- Hf2Mn3 (No. 129), neutral Hf vacancy, Hf-rich chemical potentials: ML-r²SCAN change in net magnetic moment 1.3 Bohr magnetons
- NaSrGeSe (No. 111), neutral Ge vacancy, Ge-rich chemical potentials: ML-r2SCAN+rVV10 change in net magnetic moment 0.0 Bohr magnetons
- (MnO)2(SeO3)3 (P21/c), neutral Se vacancy, Se-rich: ML-r²SCAN change in net magnetic moment -0.2 Bohr magnetons
- La2BiAs3 (No. 44), neutral As vacancy, As-rich chemical potentials: ML-r2SCAN+rVV10 change in net magnetic moment 0.0 Bohr magnetons